Surrogate-model predictions for real and hypothetical materials (not simulated directly).

compound & symmetry & theory & remark & result \\
\hline
AgAsS3 & P63 & ML-r2SCAN+rVV10 & - & formation energy -0.06 eV per atom \\
WP₂/GaN(000-1) stack & - & ML-r2SCAN with HSE06 band edges & this method failed a lab check & electron barrier 0.50 eV \\
Cs₂Li₂Sc₁₀O₁₇ & C2/c & ML-r²SCAN & - & shear modulus 43.5 GPa \\
melt-quenched amorphous Si–Ti–La–O–N (30.2 at.% Si, 2.4 at.% Ti, 2.1 at.% La, 59.5 at.% O and 5.9 at.% N) & - & ML-HSE & a learned potential made the glass & predicted gap with tail states 3.99 eV \\
Zn3(AsO4)2 & P21/c & ML-r²SCAN & - & mean electron effective mass 0.36 electron masses \\
Sc₆Sn₂O & P-3m1 & ML-r²SCAN & - & predicted band gap 0.00 eV \\
La₄Hf₄Zn₂Se₁₁ & P4mm & ML-r2SCAN+rVV10 & - & formation energy -1.62 eV per atom \\
LiSr₂PuO₆ & Fm-3m & ML-r²SCAN & - & mean electron effective mass 17.1 electron masses \\
Mg₃V₂O₈(0001) surface & R-3m & an ML model of the study of adsorption in HSE06 (starting from r2SCAN's structures) & - & adsorption energy of OH by HSE06 2.08 eV \\
melt-quenched amorphous TiSiTeO (atomic ratio Ti:Si:Te:O = 32:13:51:4, 1.902 g/cm3) & - & ML-r²SCAN & a learned potential made the glass & static dielectric constant 17.1 \\
YCuSe₂(1 1 0) surface & C2/m & ML-RPBE & - & adsorption energy of S by RPBE 0.32 eV \\
CrAs₄(01-12) surface & R-3m & ML-r2SCAN+rVV10 & - & surface energy 0.76 J/m² \\